Estimates, from a fitted model

Each compound, then its ML-estimated static dielectric constant
CsAlTe2, 7.6
As8S7.95Se0.15, 13
La3BiO7, 21
Fe6SO12 (R-3), 15
K2CrS4, 8.0
Ba0.09La1.91CuO4, 23
In0.02Ga0.98Sb, 16
K2NbZn3F13, 7.8
Ba0.69Sr0.31TiO3, 536
RbLi3B4O8, 6.1
Y0.6NbBi0.4O4, 31
BaEu2ZnTe5, 14
NaCaVO3.8Cl0.2, 9
Tb2MnCr2O7, 17
Pr1.14Bi0.86Ru2O6.94, 27
La3ScSe3O3, 22
Li2Pb(HS)6, 10
Mg4TeO7 (F-43m), 9
Tb3NbO7, 25
K3La2B3O9, 10
PbTi0.35Hf0.65O3, 220
La2MoSe6, 19
TaH3O4, 15
LiIO4·3H2O, 6.8